Estimates, from a fitted model

# ML-estimated energy of formation [eV/atom]
AlSn4 is -0.05
copper diiodide (No. 166) is -0.22
Co3 Zr1 is -0.29
Ir4 Ni15 is -0.01
Nb3 Sn1 Te6 is -0.55
Al2 Ge3 Mn3 O12 is -2.44
Au1 Bi2 is -0.02
Cd2 Li2 Mo3 O12 is -1.98
La₁.₅₄Ca₁.₄₆Te₄ is -1.74
BeP2 is -0.44
BiS₀.₈₆Se₀.₁₄I is -0.39
Y4Pt23Rh6 is -0.46
As3 Ni1 is -0.19
ZnRu is -0.07
Ge1 Mn7 O12 is -2.03
Co1 N6 is 0.62